These calculated values have been blurred a little, so none is exact.

At the approximate DFT-r2SCAN level, the solute-vacancy binding energy (positive = attractive) for titanium-vacancy-assisted migration of titanium-site zirconium in Ti (#194, hcp) is about 0.21 eV.
As for the calcium-calcium pair (Ca_Ga–Ca_Ga) in wurtzite GaN (#186), the transition level ε(1-/2-) measured down from the CBM with approximate DFT-HSE06 comes out at 2.18 eV.
The approximate r2SCAN+rVV10 with HSE06 band edges functional places the ΔEv (SrCuAs relative to SiGe) for the P63/mmc SrCuAs(10-10)/F-43m SiGe(110) interface at about 0.46 eV.
Note that the approximate HSE06 with spin–orbit coupling ΔEc (InP relative to Cd0.8125Mg0.1875S0.9375Te0.0625) for Cd0.8125Mg0.1875S0.9375Te0.0625/InP on InP(110) (remark: this method failed a lab check: barrier for electrons) is about -0.09 eV.
